Properties predicted by machine learning

ML-r2SCAN+rVV10 run on rhombohedral Sb(0001)/tetragonal Sn(100) junction (remark: this method failed a lab check) finished: interface separation energy = 0.56 J m-2
ML-r2SCAN+rVV10 run on Fm-3m NdSe(100) on R3m GeTe(11-20) (remark: this method failed a lab check) finished: interface separation energy = 1.09 J m-2
ML-r2SCAN+rVV10 run on cubic LaRh2(111)/orthorhombic Cu3AsS4(010) junction (remark: this method failed a lab check) finished: interface separation energy = 2.81 J m-2
ML-r2SCAN+rVV10 run on hexagonal Nb5N6(0001)/scheelite ZrGeO4(001) junction (remark: this method failed a lab check) finished: interface separation energy = 1.75 J m-2